Ga<sub>2</sub>Ca<sub>3</sub>P<sub>4</sub> (C2/c) by ML-HSE06 hybrid DFT => optical permittivity ε<sub>opt</sub> 8.3
AlZr<sub>3</sub>Ni<sub>6</sub> (P-1) by ML-HSE06 hybrid DFT => estimated band-gap energy 0.00 eV
YNi<sub>3</sub>LiO<sub>5</sub> (Cm), (20-3) surface by ML-r2SCAN+U => surface energy per unit area 1.07 J/m^2
junction between Al<sub>0.4375</sub>Ga<sub>0.5625</sub>As and GaAs<sub>0.6875</sub>Sb<sub>0.3125</sub> on a (001) In<sub>0.25</sub>Al<sub>0.75</sub>As substrate by ML-HSE06 with spin–orbit coupling (remark: this method failed a lab check) => valence band offset E<sub>v</sub>(Al<sub>0.4375</sub>Ga<sub>0.5625</sub>As) − E<sub>v</sub>(GaAs<sub>0.6875</sub>Sb<sub>0.3125</sub>) -0.52 eV
Pd(111) on Ta-ended TaN(10−12) (tungsten carbide structure) by ML-r2SCAN+rVV10 (remark: this method failed a lab check) => work of interfacial separation per unit area 4.92 J/m^2
Gd on AlGaN2(000-1) by ML-r2SCAN with HSE06 band edges (remark: this method failed a lab check; 4f levels left out) => Schottky barrier height for electrons 1.56 eV
Al<sub>2</sub>Y<sub>3</sub>Ge<sub>4</sub> (C2/m) by ML-r2SCAN meta-GGA => shear modulus G 39.7 GPa
SiC (carborundum) (P6<sub>3</sub>mc), substitutional N impurity at the Si site by an ML model of the study of a defect (r2SCAN, against HSE06's band edges) (remark: further charges may be stable) => E<sub>form</sub> (mid-gap Fermi level, growth conditions favoring the defect) 7.13 eV
UBe<sub>2</sub>CsO<sub>5</sub> (Immm) by ML-r2SCAN+U => conduction-band effective mass 3.2 m_e
amorphous Si50B39Ta11 oxynitride with 45% N by ML-r2SCAN meta-GGA (remark: a learned potential made the glass) => static relative permittivity 6.45
junction between In<sub>0.8125</sub>Al<sub>0.1875</sub>As and AlAs<sub>0.1875</sub>Sb<sub>0.8125</sub> on a (001) In<sub>0.3125</sub>Ga<sub>0.6875</sub>Sb substrate by ML-HSE06 with spin–orbit coupling (remark: this method failed a lab check) => valence band offset E<sub>v</sub>(In<sub>0.8125</sub>Al<sub>0.1875</sub>As) − E<sub>v</sub>(AlAs<sub>0.1875</sub>Sb<sub>0.8125</sub>) -0.10 eV
Tl3Al13S21 (Cm), (010) surface, from the bulk band edges by ML-r2SCAN+rVV10 => IP 6.63 eV
NbIr<sub>3</sub> on top of BeTe(110) by ML-r2SCAN meta-GGA => areal energy density of the interface 1.50 J/m^2
Bi<sub>2</sub>LaO<sub>4</sub>I (P4/mmm) by ML-r2SCAN meta-GGA => shear modulus G 35.7 GPa
Ta<sub>2</sub>Pd<sub>6</sub>Si (P-62m), neutral vacant Ta site, tantalum chemical potential at its upper limit by ML-r2SCAN meta-GGA => formation energy E<sub>f</sub> 1.71 eV
NdBCO (P63mc), O vacancy by ML-r2SCAN with HSE06 band edges (remark: further charges may be stable; 4f levels left out) => transition level ε(+1/0) measured from the VBM 1.13 eV